Machine-learning estimates for known or invented materials (not simulated directly).

Sc12Te3Sb (Pmmm, orthorhombic) was studied in ML-r2SCAN, where its plasma frequency equals 2.06 eV.
YIr6Ge3Si (P-6m2, hexagonal) was studied in ML-r2SCAN, where its plasma frequency equals 3.01 eV.
Ba3Zn2Ga9 (Pbam) was studied in ML-r2SCAN, where its plasma frequency equals 3.05 eV.
Within ML-r2SCAN, TaRu9As2 (P4/mmm) is found to have a plasma frequency of 4.32 eV.
Ni4Pd3Pt (I4/mmm, tetragonal) was studied in ML-r2SCAN, where its plasma frequency equals 5.80 eV.
Zr6In4C3H2 (P3m1) was studied in ML-r2SCAN, where its plasma frequency equals 3.70 eV.
SrMg3Zn2 (C2/m, monoclinic) was studied in ML-r2SCAN, where its plasma frequency equals 4.58 eV.
Within ML-r2SCAN, Tm2Li2In (Imm2, orthorhombic) is found to have a plasma frequency of 3.24 eV.
NaLaAg2Sb2 (P-3m1) was studied in ML-r2SCAN, where its plasma energy in r2SCAN equals 0.74 eV.
Within ML-r2SCAN, Ca7Nb8O24 (Pm, monoclinic) is found to have a plasma frequency of 2.88 eV.
Within ML-r2SCAN, Hf2Cu2Si2AsP (P4mm, tetragonal) is found to have a plasma frequency of 3.46 eV.
Zr8Hg3BiC4 (Fmmm) was studied in ML-r2SCAN, where its plasma frequency equals 2.83 eV.
Dy2MgFeC (Fm-3m) was studied in ML-r2SCAN, where its plasma frequency equals 1.96 eV.
Bi4SbAsSe2 (P2/m, monoclinic) was studied in ML-r2SCAN+rVV10, where its plasma frequency equals 5.82 eV.
CdPd3O4 (Pm-3n) was studied in ML-r2SCAN, where its plasma frequency equals 0.97 eV.
Within ML-r2SCAN, MgFe3CoSn2Pt9 (Cmm2, orthorhombic) is found to have a plasma frequency of 3.89 eV.